Task: estimate the ML-r2SCAN+rVV10 with HSE06 band edges result for P42/mnm TaO2(100) on P42/nmc HfO2(101), fit 3 (remark: this method failed a lab check).
Answer: Schottky barrier height for electrons 1.59 eV

Q: What does ML-r2SCAN+rVV10 with HSE06 band edges give for Pm-3m AuZn(110) on P21/m V2O5(001) (remark: this method failed a lab check)?
A: The Schottky barrier height for electrons is 0.31 eV.

Task: estimate the ML-r2SCAN+rVV10 with HSE06 band edges result for P4/mmm Ba2Nb5O9(001) on I4/mmm K2CaCl4(001), fit 2 (remark: this method failed a lab check).
Answer: Schottky barrier height for electrons 1.91 eV

Task: estimate the ML-r2SCAN+rVV10 with HSE06 band edges result for tetragonal TiAl3(101)/tetragonal ZnGeP2(101) (remark: this method failed a lab check).
Answer: Schottky barrier height for electrons 1.07 eV

Task: estimate the ML-r2SCAN+rVV10 with HSE06 band edges result for fcc Au(100)/cubic BaTe(100) (remark: this method failed a lab check).
Answer: Schottky barrier height for electrons 0.72 eV

Task: estimate the ML-r2SCAN+rVV10 with HSE06 band edges result for rhombohedral LiPb(11-20)/rhombohedral BaGeF6(10-10) (remark: this method failed a lab check).
Answer: Schottky barrier height for electrons 1.06 eV

Task: estimate the ML-r2SCAN+rVV10 with HSE06 band edges result for trigonal Ni2In3(10-10)/tetragonal Ba2SnO4(001) (remark: this method failed a lab check).
Answer: Schottky barrier height for electrons 1.20 eV

Task: estimate the ML-r2SCAN+rVV10 with HSE06 band edges result for Fm-3m LaSb(100) on P4/nmm PrOI(001) (remark: this method failed a lab check; 4f levels left out).
Answer: Schottky barrier height for electrons 1.09 eV